Calculated results with some random noise added

approximate DFT-HSE06 gives Cd on Ga's site next to interstitial H in wurtzite GaN in P63mc a binding energy Eb for neutral defects (positive = bound) of 3.85 eV. approximate DFT-HSE06 predicts that the vacancy-silicon pair (V(N)–Si(B)) in zinc-blende boron nitride (remark: v_N can rearrange into a lower defect) has a binding energy Eb for Si(B)^+ + V(N)^0 ⇌ (Si(B)–V(N))^+ (positive = bound) of 2.61 eV. approximate DFT-HSE06 gives the silicon-lithium pair (Si(Ga)–Li(Ga)) in monoclinic gallium sesquioxide a binding energy Eb for Li(Ga)^0 + Si(Ga)^+ ⇌ (Li(Ga)–Si(Ga))^+ (positive = bound) of 0.21 eV. approximate DFT-HSE06 predicts that the nitrogen-arsenic pair (N(O)–As(Si)) in alpha-quartz silicon(IV) oxide in P3221 has a binding energy Eb for neutral defects (positive = bound) of 3.82 eV. approximate DFT-HSE06 gives the vacancy-fluorine pair (V(In)–F(O)) in bixbyite diindium trioxide in Ia-3 a binding energy Eb for F(O)^+ + V(In)^3- ⇌ (F(O)–V(In))^2- (positive = bound) of 2.05 eV. approximate DFT-HSE06 predicts that the tin-arsenic pair (Sn(Ga)–As(Ga)) in gallium monoarsenide has a binding energy Eb for As(Ga)^0 + Sn(Ga)^+ + e⁻ ⇌ (As(Ga)–Sn(Ga))^0 (positive = bound) of -0.12 eV. approximate DFT-HSE06 predicts that S on N's site next to S on N's site in wurtzite AlN in P63mc has a binding energy Eb for S(N)^0 + S(N)^+ ⇌ (S(N)–S(N))^+ (positive = bound) of -0.01 eV. approximate DFT-HSE06 predicts that the magnesium-lanthanum pair (Mg(Hf)–La(Hf)) in ordered Hf0.5Zr0.5O2 in Pc (compositionally ordered alloy) (remark: the host may rearrange around Mg_Hf(0)) has a binding energy Eb for La(Hf)^- + Mg(Hf)^0 ⇌ (La(Hf)–Mg(Hf))^- (positive = bound) of 1.09 eV. approximate DFT-HSE06 gives Ti on Hf's site next to a vacancy of Hf in monoclinic HfO2 in P21/c (remark: the host may rearrange around Ti_Hf–v_Hf(0); Ti_Hf–v_Hf can rearrange into a lower defect; the host may rearrange around v_Hf(0)) a binding energy Eb for neutral defects (positive = bound) of 0.8 eV. approximate DFT-HSE06 gives the antimony-carbon pair (Sb(Si)–C(Si)) in elemental silicon a binding energy Eb for neutral defects (positive = bound) of -0.03 eV. approximate DFT-HSE06 gives the carbon-carbon pair (C(O)–C(O)) in monoclinic zirconium(IV) oxide (remark: a level of C_O–C_O may be missing) a binding energy Eb for C(O)^2- + C(O)^3+ ⇌ (C(O)–C(O))^+ (positive = bound) of 5.27 eV. approximate DFT-HSE06 predicts that P on Si's site next to a vacancy of Si in beta-Si3N4 in P63/m (remark: P_Si–v_Si can rearrange into a lower defect; v_Si(-4) may not be converged; v_Si can rearrange into a lower defect) has a binding energy Eb for P(Si)^+ + V(Si)^4- ⇌ (P(Si)–V(Si))^3- (positive = bound) of 3.04 eV. approximate DFT-HSE06 gives Mg on Ti's site next to interstitial H in anatase TiO2 in I41/amd a binding energy Eb for neutral defects (positive = bound) of 2.56 eV. approximate DFT-HSE06 predicts that the nitrogen-fluorine pair (N(O)–F(O)) in hexagonal lanthanum sesquioxide in P-3m1 (remark: F_O–N_O(+3) has rearranged away from the named sites; the host may rearrange around F_O–N_O(+3); the host may rearrange around N_O(+2)) has a binding energy Eb for F(O)^+ + N(O)^2+ ⇌ (F(O)–N(O))^3+ (positive = bound) of -0.01 eV. approximate DFT-HSE06 gives the vacancy-hafnium pair (V(Al)–Hf(Al)) in θ-aluminum(III) oxide a binding energy Eb for Hf(Al)^+ + V(Al)^0 ⇌ (Hf(Al)–V(Al))^+ (positive = bound) of 0.43 eV. approximate DFT-HSE06 predicts that the hydrogen-hydrogen pair (H(i)–H(i)) in indium gallium zinc oxide in P2/m (compositionally ordered alloy) has a binding energy Eb for neutral defects (positive = bound) of -0.66 eV. approximate DFT-HSE06 predicts that the lithium-carbon pair (Li(i)–C(Ge)) in germanium has a binding energy Eb for C(Ge)^0 + Li(i)^+ ⇌ (C(Ge)–Li(i))^+ (positive = bound) of -0.39 eV. approximate DFT-HSE06 gives the hydrogen-nitrogen pair (H(i)–N(O)) in magnesium monoxide a binding energy Eb for neutral defects (positive = bound) of 5.72 eV. approximate DFT-HSE06 gives the oxygen-fluorine pair (O(N)–F(O)) in sinoite (disilicon dinitride oxide) a binding energy Eb for F(O)^- + O(N)^+ ⇌ (F(O)–O(N))^0 (positive = bound) of 2.48 eV. approximate DFT-HSE06 predicts that the magnesium-fluorine pair (Mg(Ti)–F(O)) in tetragonal strontium titanium trioxide in I4/mcm (remark: sensitive to the host's soft mode; the perfect host can distort, which the reference lacks; the host may rearrange around Mg_Ti(0)) has a binding energy Eb for neutral defects (positive = bound) of 2.17 eV. approximate DFT-HSE06 predicts that the vacancy-gallium pair (V(Sn)–Ga(Sn)) in romarchite (tin(II) oxide) has a binding energy Eb for neutral defects (positive = bound) of 0.66 eV. approximate DFT-HSE06 gives the vacancy-beryllium pair (V(P)–Be(In)) in indium monophosphide a binding energy Eb for Be(In)^- + V(P)^3+ ⇌ (Be(In)–V(P))^2+ (positive = bound) of 1.46 eV. approximate DFT-HSE06 gives the silicon-fluorine pair (Si(Hf)–F(O)) in zircon-type hafnium(IV) silicate (remark: the host may rearrange around Si_Hf(+2)) a binding energy Eb for p-type limit, EF = Ev (positive = bound) of 0.22 eV. approximate DFT-HSE06 predicts that the vacancy-nitrogen pair (V(Zn)–N(Se)) in zinc monoselenide (remark: the host may rearrange around N_Se–v_Zn(+1); N_Se–v_Zn can rearrange into a lower defect; the host may rearrange around v_Zn(+1)) has a binding energy Eb for N(Se)^- + V(Zn)^+ + h⁺ ⇌ (N(Se)–V(Zn))^+ (positive = bound) of 1.09 eV.